Estimates for ideal, clean interfaces

rhombohedral LaAlO₃(011̄2) on K₃AuO(100) by ML-estimated r2SCAN+rVV10 → work of separation 0.79 J m⁻²